According to ML-r2SCAN+rVV10, a film of Ca(111) on B-terminated TiB2(0001) has an equilibrium interfacial distance d0 of 2.00 angstrom.

At the ML-r2SCAN+rVV10 level, TiAl(101) on NaTaO3(010) (orthorhombic perovskite structure) shows an equilibrium interfacial distance d0 of 1.82 angstrom.

At the ML-r2SCAN+rVV10 level, a film of CuZn(110) on tetragonal zirconia-structured ZrO2(001) shows an equilibrium interfacial distance d0 of 2.06 angstrom.

According to ML-r2SCAN+rVV10, a film of Sb(0001) on W2C(111) has an equilibrium interfacial distance d0 of 1.52 angstrom.

According to ML-r2SCAN+rVV10, a film of Hf(0001) on LiF(001) has an equilibrium interfacial distance d0 of 2.53 angstrom.

According to ML-r2SCAN+rVV10, a film of Pd(001) on Mo-terminated MoC(0001) has an equilibrium interfacial distance d0 of 2.13 angstrom.

At the ML-r2SCAN+rVV10 level, Pb(111) on PdCoO2(01−12) (delafossite structure) shows an equilibrium interfacial distance d0 of 1.96 angstrom.

At the ML-r2SCAN+rVV10 level, Ir(001) on OsO2(101) (rutile structure) shows an equilibrium interfacial distance d0 of 1.62 angstrom.

At the ML-r2SCAN+rVV10 level, a film of Pb(001) on Ca-terminated CaTiO3(010) shows an equilibrium interfacial distance d0 of 2.83 angstrom.

According to ML-r2SCAN+rVV10, a film of Pt(111) on B-terminated Mo2B(001) has an equilibrium interfacial distance d0 of 1.56 angstrom.

According to ML-r2SCAN+rVV10, a film of Al(001) on Y2Si2O7(111) has an equilibrium interfacial distance d0 of 1.70 angstrom.

At the ML-r2SCAN+rVV10 level, a film of Pb(001) on SrSnO3(001) shows an equilibrium interfacial distance d0 of 2.05 angstrom.